{"formula": "LaIrPt₂Al₄", "sg": "R3̄m", "xc": "ML-r2SCAN meta-GGA", "reflectance (450 nm) [%]": 44}
{"formula": "BaIn2GeP", "sg": "I4mm", "xc": "ML-r2SCAN meta-GGA", "elastic constant (C33) [GPa]": 74}
{"formula": "Ag₃Sn(001) grown on TiAl₃(001)", "xc": "ML-r2SCAN+rVV10", "contact potential [eV]": 0.1}
{"formula": "AlInCu₂Te₂SeS", "sg": "P2₁/m", "xc": "ML-r2SCAN meta-GGA", "vibrational free energy (298 K) [meV/atom]": -34}
{"formula": "La₁₄GaSn₆Au₂", "sg": "I4/mcm", "xc": "ML-r2SCAN meta-GGA", "width of hyperbolic range [eV]": 0.00}
{"formula": "RuPO₄", "sg": "I4₁md", "xc": "ML-r2SCAN meta-GGA", "interband ε2 (1.25 eV)": 4.7}
{"formula": "V8NiS8", "sg": "Fm-3m", "case": "(311) surface", "xc": "ML-r2SCAN meta-GGA", "tensile surface stress averaged over directions [N/m]": 0.4}
{"formula": "TiCoNiSn", "sg": "F-43m", "xc": "ML-r2SCAN meta-GGA", "remark": "probably metallic, and in good metals electrons carry most of the heat", "minimum lattice thermal conductivity [W/(m K)]": 1.1}